Surrogate-model predictions for possibly hypothetical materials (not first-principles results)

- amorphous Ge-S-Ga (29 at.% S and 26 at.% Ga, balance Ge): ML-r²SCAN+rVV10 (remark: a learned potential made the glass) density 4.46 g cm⁻³
- monoclinic cesium rubidium fluoride (CsRb$_4$F$_5$) [C2/m]: ML-DFT-r2SCAN hole eff. mass 6.4 m₀
- Os(0001) bonded to N-terminated TaN(11$\bar{2}$1) (ε-TaN structure): ML-r²SCAN+rVV10 (remark: this method failed a lab check) work of separation (WoS) 3.48 J/m^2
- amorphous Sn17Ag36Te47: ML-r²SCAN+rVV10 (remark: a learned potential made the glass) ΔE$_{form}$ -0.05 eV atom⁻¹
- tetragonal PbTiO$_3$(100)/Bi$_2$Se$_3$(0001) interface: ML-r²SCAN+rVV10 with HSE06 band edges valence band discontinuity ΔE$_v$ (positive if higher in PbTiO$_3$) 0.03 eV
- triclinic lithium neptunium telluride (Li$_2$NpTe$_3$) [P1]: ML-r²SCAN+rVV10 formation energy -1.14 eV atom⁻¹
- cubic Ni$_3$GeN [Pm$\bar{3}$m], Ni_Ge + Ge_Ni antisite pair, charge: 0: ML-DFT-r2SCAN swap energy ΔE$_{swap}$ for two nearby atoms 1.71 eV
- GaAs$_{1-x}$Sb$_x$ (x = 0.25)/In$_{0.25}$Al$_{0.0625}$Ga$_{0.6875}$As heterojunction on InP(001): ML-HSE06 with spin–orbit coupling (remark: this method failed a lab check) valence band discontinuity ΔE$_v$ (positive if higher in GaAs$_{0.75}$Sb$_{0.25}$) 0.25 eV
- hexagonal magnesium vanadium boride (MgV$_3$B$_2$) [P6/mmm]: ML-DFT-r2SCAN bulk resistivity at room temperature 31.7 micro-ohm cm
- Ag2Al2Te3S [C2], Te vacancy: ML-r²SCAN with HSE06 band edges (remark: further charges may be stable) (1+/0) charge transition level above the VBM 0.64 eV
- Na6Si2Ge4O15 [Pbca]: ML-DFT-r2SCAN static ε$_r$ 5.95
- Ga$_2$AsSb(001) covered by Ir$_2$Si: ML-DFT-r2SCAN interface energy E$_{int}$ 0.79 J/m^2